Machine-learning estimates, not calculations

Crystal; Functional; Remark; Result
orthorhombic Ag3Sn(100)/cubic SrHg(110) interface; estimated r²SCAN+rVV10; -; work per unit area to separate the interface into two free surfaces 1.52 J m⁻²
orthorhombic yttrium monosilicide (111)/hexagonal scandium diboride (0001) interface; estimated r²SCAN+rVV10; -; work per unit area to separate the interface into two free surfaces 3.73 J m⁻²
P6322 Ni3N(10-11) on P6/mmm AlB2(10-11); estimated r²SCAN+rVV10; -; work per unit area to separate the interface into two free surfaces 4.64 J m⁻²
Cmcm VB(010) on I4/mmm Bi2O2Te(103); estimated r²SCAN+rVV10; this method failed a lab check: work of separation; work per unit area to separate the interface into two free surfaces 2.98 J m⁻²
sulvanite-type copper vanadium selenide (110)/cubic lanthanum hafnate (110) interface; estimated r²SCAN+rVV10; -; work per unit area to separate the interface into two free surfaces 0.72 J m⁻²
tetragonal tantalum dioxide (101)/layered lithium niobite (0001) interface; estimated r²SCAN+rVV10; this method failed a lab check: work of separation; work per unit area to separate the interface into two free surfaces 0.93 J m⁻²
Pmmn Cu3Al(001) on Cmcm YSi(010); estimated r²SCAN+rVV10; -; work per unit area to separate the interface into two free surfaces 2.68 J m⁻²
Pmc21 InGaN2(010) [wurtzite (10-10)] on C2/c BiO2(100); estimated r²SCAN+rVV10; -; work per unit area to separate the interface into two free surfaces 1.18 J m⁻²
Fm-3m DyH2(111) on Im-3m W(100); estimated r²SCAN+rVV10; -; work per unit area to separate the interface into two free surfaces 3.02 J m⁻²
Ta-ended ditantalum nitride (0001) with a thallium(0001) overlayer; estimated r²SCAN+rVV10; this method has passed no lab check, and failed one on pairs that react; reversible work per unit area to separate the interface into two free surfaces 2.33 J m⁻²
cubic V3Ge(100)/hexagonal AuSn(10-11) interface; estimated r²SCAN+rVV10; -; work per unit area to separate the interface into two free surfaces 2.69 J m⁻²
hexagonal Pt2Si3(0001)/fluorite thorium dioxide (111) interface; estimated r²SCAN+rVV10; this method failed a lab check: work of separation; work per unit area to separate the interface into two free surfaces 1.79 J m⁻²
P6/mmm HfB2(0001) on Fm-3m Pd(100); estimated r²SCAN+rVV10; -; work per unit area to separate the interface into two free surfaces 5.96 J m⁻²
P2/c ZnWO4(110) on Pnnm CaBr2(010); estimated r²SCAN+rVV10; -; work per unit area to separate the interface into two free surfaces 0.69 J m⁻²
P4/mbm Nb3B2(100) on Fm-3m NaI(110); estimated r²SCAN+rVV10; this method failed a lab check: work of separation; work per unit area to separate the interface into two free surfaces 1.08 J m⁻²
Fm-3m Cu(100) on P63/m Ti3Se4(11-20); estimated r²SCAN+rVV10; -; work per unit area to separate the interface into two free surfaces 1.09 J m⁻²
orthorhombic hafnium disilicide (010)/hexagonal Hf5Ge3(10-10) interface; estimated r²SCAN+rVV10; -; work per unit area to separate the interface into two free surfaces 4.26 J m⁻²
cubic CoGa(110)/orthorhombic lanthanum yttrium oxide (100) interface; estimated r²SCAN+rVV10; this method failed a lab check: work of separation; work per unit area to separate the interface into two free surfaces 1.11 J m⁻²
B2 TiTc(111)/spinel magnesium orthogermanate (111) interface; estimated r²SCAN+rVV10; this method failed a lab check: work of separation; work per unit area to separate the interface into two free surfaces 2.43 J m⁻²
P63/mmc Cr2AlC(0001) on Pmc21 AlGaN2(010) [wurtzite (10-10)]; estimated r²SCAN+rVV10; this method failed a lab check: work of separation; work per unit area to separate the interface into two free surfaces 2.88 J m⁻²
rhombohedral thallium bismuth sulfide (10-11)/tetragonal potassium tetrachloroplatinate (111) interface; estimated r²SCAN+rVV10; -; work per unit area to separate the interface into two free surfaces 0.4 J m⁻²
F-43m CdSe(110) on P42/mnm MgF2(110); estimated r²SCAN+rVV10; -; work per unit area to separate the interface into two free surfaces 0.3 J m⁻²
hexagonal tantalum disilicide (0001)/tetragonal TiAlN2(001) [rock salt (100)] interface; estimated r²SCAN+rVV10; -; work per unit area to separate the interface into two free surfaces 2.94 J m⁻²
trigonal tantalum hemicarbide (0001)/cubic cobalt monosilicide (111) interface; estimated r²SCAN+rVV10; -; work per unit area to separate the interface into two free surfaces 5.32 J m⁻²